Machine-learning estimates, not calculations

wurtzite AlN [P63mc], As on N's site next to interstitial N; ML-HSE06; pairing energy (positive = bound) for (As_N–N_i)^2+ formed from As_N^+ + N_i^+ 1.16 eV
4H-SiC, Cl–Cl defect pair (Cl_C–Cl_C); ML-estimated HSE06; pairing energy (positive = bound) for (Cl_C–Cl_C)^- formed from Cl_C^- + Cl_C^0 0.93 eV
α-quartz SiO2, As–Ga defect pair (As_O–Ga_Si); estimated HSE06; pairing energy (positive = bound) for (As_O–Ga_Si)^2- formed from As_O^- + Ga_Si^- -0.81 eV
periclase (MgO), Cd–N defect pair (Cd_Mg–N_O); surrogate HSE06; pairing energy (positive = bound) for (Cd_Mg–N_O)^2+ formed from Cd_Mg^+ + N_O^+ 0 eV